Estimates, from a fitted model

For each compound: ML-estimated thermal conductivity κ [W/(m K)]; ML-estimated Debye temperature θ_D [kelvins]
Ga0.24Sb1.76Te0.15 1.09 200
K2GdYF8 2.74 330
Ni3S2Tl2 7.6 210
NiTe3Ge 2.22 180
Ca4.7Ba0.3Br3O12F 1.34 350
Eu3InSbAs2 1.06 200
Nd3Al5S12 1.60 350
RbPb2Cl5 0.472 150
SrSiS3 [Pnma] 1.22 290
Cs2LiBiBr6 0.271 130
Cu3NbS2.6Se1.4 2.86 280
Cu3NbS3.64Se0.36 3.04 290
KSrSb 1.45 200
O7Pb2Sm2 1.82 380
LiYCl4 1.43 240
Ni2Sn 29.7 310